The numbers that follow are not calculations or measurements: all are machine-learned estimates of what the specified method would give. Some random noise has been added.

If ML-predicted HSE06 is used for Si on Al's site next to interstitial Ag in wurtzite AlN (P63mc), the resulting binding energy of the complex (neutral defects, positive = bound) is about 1.10 eV.
We report the ML-predicted HSE06 binding energy (positive if they attract) (between neutral defects) for a vacancy of Si next to Ca on Si's site in ZrSiO4 (I41/amd) as 1.6 eV.
The ML-predicted HSE06 functional places the binding energy (isolated defects minus complex) for neutral pair from neutral constituents for As on O's site next to P on O's site in α-quartz SiO2 (P3221) at 1.13 eV.
With the ML-predicted HSE06 functional, the binding energy (isolated defects minus complex) for neutral pair from neutral constituents for an arsenic substitutional on silicon neighboring interstitial aluminum (As_Si–Al_i) in hafnium silicate (I41/amd) works out to 1.9 eV.
Modelling the nitrogen-vacancy pair (N$_{As}$–v$_{In}$) in CuAu-type GaInAs$_2$ (chemically ordered alloy) with ML-predicted HSE06, one finds that the pairing energy (positive means attraction) for neutral defects is 0.2 eV.
We consider the (P_Ga–Mo_In) defect complex in CuAu-I ordered In₀.₅Ga₀.₅As (P4̄m2, tetragonal, ordered alloy structure), for which the ML-predicted HSE06 pairing energy (neutral pair from neutral constituents, > 0 is attractive) is 0.7 eV.
Within the ML-predicted HSE06 approximation, the binding energy of the complex for neutral defects (positive = bound) for a Co interstitial defect neighboring an In dopant on an Al site in corundum (aluminium oxide) takes the value about 1.0 eV.
